Estimates, from a fitted model

# ML-estimated band gap [eV]; ML-estimated thermal conductivity [W/mK]; ML-estimated Debye temperature [K]
cesium ruthenium bromide Cs2RuBr6: 1.46, 0.56, 110
lanthanum tin selenide La2SnSe5: 0.77, 0.91, 236
CuGaSe4Si: 2.38, 1.98, 261
gallium yttrium lanthanum nitride GaY0.06La1.94N3 [Cmc21, #36]: 2.41, 2.62, 389
AgCsCr2O7: 1.71, 1.03, 203
Ga0.1Hg0.9P0.14Se0.86: 1.16, 0.338, 131
H2I3O9Tl: 3.76, 0.74, 207
N8O5P5Sc3: 4.56, 9.7, 657
Tb2CuIn8O16: 2.82, 3.01, 413
Cs0.99Rb0.01SbS2O8: 4.65, 1.34, 230
La4Ho3Fe7S19: 0.69, 1.15, 297
yttrium gadolinium aluminum oxide Y0.8Gd0.2AlO3: 7.16, 5.2, 677
Li2O6SeZr: 4.15, 3.56, 585
Ga3AlP4: 2.34, 30.0, 454
MgSiBi0.15Sb1.85: 1.16, 5.3, 241
CuAl2Se4 [P4/ncc]: 1.77, 2.21, 244
zinc mercury selenide Zn0.42Hg0.58Se: 0.70, 0.93, 180
Tl4Cu4Ge2Rh2Se11: 1.00, 0.60, 180
aluminum chromium cobalt telluride AlCr4CoTe8 [F-43m, #216]: 0.21, 1.44, 214
Ca3BaGe0.3Si1.7O8 [P21/c, #14]: 6.27, 2.25, 488
Cd1.4Mg0.6Si [Fm-3m]: 0.53, 5.3, 295
CoEu2Ge2OS6: 2.01, 1.36, 262
RbLiS0.3Te0.7: 3.04, 1.20, 202
BiCdClSe2: 1.53, 0.62, 174